Estimated by a model fitted to DFT

compound; theory; remark; work of separation [J/m²]
AlGaN2(010) [wurtzite (10-10)] grown on CdP2(100); ML-r²SCAN+rVV10; -; 1.33
Cu(001) on an InTaO4(−111) substrate; ML-r²SCAN+rVV10; this method failed a lab check: a work of adhesion's change between two substrates; 1.24